Estimated by a model fitted to DFT

1. ZnO(10-10)/Sr2Ge(001): ML-predicted r2SCAN+rVV10 work of separation 1.6 J/m²
2. TaNi2(001)/SrMg(110): ML-predicted r2SCAN+rVV10 work of separation 2.75 J/m²
3. Ti(10-10)/Ti2AlN(10-10): ML-predicted r2SCAN+rVV10 work of separation 3.15 J/m²
4. I4/m Ti5Se4(110) on P42/mnm GeO2(101): ML-predicted r2SCAN+rVV10 (remark: this method failed a lab check: work of separation) work of separation 1.61 J/m²